Note: every value here is a machine-learned estimate of the named method's result; none was calculated or measured. Some random noise has been added.

For an overlayer of Nb(110) on MgTiO3(10-14) (ilmenite structure) with an amount of P equivalent to 0.78 ML at the buried interface (remark: not checked against measurements), the ML-predicted r2SCAN work of separation after relaxation is about 0.3 J/m².
We report the ML-predicted r2SCAN work of adhesion (energy per area to part the interface into relaxed surfaces, leaving the impurity where the energy is lower) for Mo(110) on bixbyite-type Sc2O3(110) with a sheet density of 8.8e14 C atoms per cm² where the two meet (remark: not checked against measurements) as 0.57 J/m².
For a system consisting of a vacancy with three Zn on neighbouring lattice sites in Si after capturing the W_i defect, the ML-predicted HSE06 capture energy (drop in energy on adding one neutral interstitial to the neutral cluster) is 2.1 eV.
The table lists the ML-predicted r2SCAN segregation energy (final minus initial energy as the dopant leaves the semiconductor interior for the best interface site) for the In_Ge substitutional defect at the plane of contact between NiSi and Ge(001) (remark: an idealized interface) as -1.0 eV.
Going by ML-predicted r2SCAN, the segregation energy (best interface site versus semiconductor bulk, negative values favour pile-up) for one F atom in an interstitial position at the Si(001) face beneath a layer of amorphous Lu0.8Ti0.2O1.6 (remark: an idealized interface; a learned potential made the glass) should be -2.35 eV.
ML-predicted HSE06 interstitial-to-cluster binding energy for the defect in germanium made by adding an extra Al atom between lattice sites to the N3V complex (remark: all defects neutral): 3.83 eV.
Within ML-predicted HSE06, the binding energy for Bi at a site normally held by Ge adjacent to the Re_Ge substitutional defect in germanium (remark: all defects neutral) comes to 1.23 eV.
We consider Cu(001) in contact with ZrO2-ended cubic perovskite-type BaZrO3(001) across an interface containing C impurities at 3.4e14 cm⁻² (remark: not checked against measurements), for which the ML-predicted r2SCAN relaxed adhesion energy (work per area to split the interface, minimized over which surface keeps the impurity) is 0.94 J/m2.
Going by ML-predicted HSE06, the neutral binding energy (referenced to the two isolated neutral defects, positive if pairing is favoured) for the nearest-neighbour configuration of the V_In defect and the Y_In substitutional defect in In2O3 should be 0.0 eV.
We consider a complex of a single S interstitial and Pd on the Ti sublattice at nearest-neighbour separation in rutile TiO2, for which the ML-predicted HSE06 binding energy (cost of moving the two defects far apart, all species neutral) is 2.35 eV.
The entry for substitutional Al in the interfacial region of Ta2Ni (relaxed from COD 1524530)/Si(111) (remark: an idealized interface) records the ML-predicted r2SCAN interfacial segregation energy (energy at the preferred interface site, taking the semiconductor interior as zero) as -1.4 eV.
Evaluating the interstitial detachment energy (cost of moving the added interstitial far from the cluster, all species neutral) for an interstitial Na atom added to the Sb2V cluster in Si (Fd-3m) with ML-predicted HSE06 gives 2.3 eV.
With the ML-predicted HSE06 functional, the overall binding energy for a complex of one vacancy and two Te and one Bi on adjoining lattice sites in silicon (remark: all defects neutral) works out to about 7.6 eV.
Entry for the N interstitial immediately neighbouring one Ni atom in an interstitial position in bixbyite In2O3: ML-predicted HSE06 pair binding strength (energy by which the neutral pair lies below its separate neutral constituents) = 2.94 eV.
Going by ML-predicted HSE06, the complex binding energy (sum of the two neutral formation energies minus that of the neutral pair) for a defect pair in wurtzite ZnO with the Pd_Zn substitutional defect next to the Te-on-O substitution should be 1.3 eV.
If ML-predicted r2SCAN is used for Sn substituting for Si sitting between the amorphous Ho2Si2O7 film and the Si(001) surface (remark: an idealized interface; a learned potential made the glass), the resulting energy of segregation (dopant at the optimal interface site minus dopant in the semiconductor) is about -0.11 eV.
Entry for an extra O atom between lattice sites and the As-on-P substitution in adjacent positions in the GaP lattice (remark: all defects neutral): ML-predicted HSE06 defect-defect binding energy = 0.1 eV.
